Q: What does ML-HSE06+SOC give for the In0.1875Ga0.8125P–AlAs0.6875Sb0.3125 heterointerface, coherently strained to (001)-oriented GaAs0.9375Sb0.0625 (remark: this method failed a lab check)?
A: The conduction band offset ΔEc (positive if lower in In0.1875Ga0.8125P) is -0.06 eV.